A fitted model's guesses for real and hypothetical materials (not calculations):

Rb2As2OF10 in P21/m | ML-r2SCAN shifted to the HSE06 gap | birefringence at a wavelength of 589 nm 0.0134
Cd2ZrS2Cl4 in P-3m1 | an ML model of an independent-particle absorption spectrum (r2SCAN+rVV10, shifted to HSE06's gap) | birefringence at a wavelength of 589 nm 0.183
Cs2PdPo2 in Immm, no. 71 | ML-r2SCAN+rVV10 shifted to the HSE06 gap | birefringence at a wavelength of 589 nm 1.50
Ag3VF8 in P1, no. 1 | ML-r2SCAN shifted to the HSE06 gap | birefringence at a wavelength of 589 nm 0.77
Sr2PaVS6 in P21/c | ML-r2SCAN+rVV10 shifted to the HSE06 gap | birefringence at a wavelength of 589 nm 0.26
C12H13TaSe3 in P21, no. 4 | ML-r2SCAN+rVV10 shifted to the HSE06 gap | birefringence at a wavelength of 589 nm 0.33
RbLiCd3S4 in Cm, no. 8 | ML-r2SCAN shifted to the HSE06 gap | birefringence at a wavelength of 589 nm 0.052
YMgCl6OF in Pmmn, no. 59 | ML-r2SCAN+rVV10 shifted to the HSE06 gap | birefringence at a wavelength of 589 nm 0.59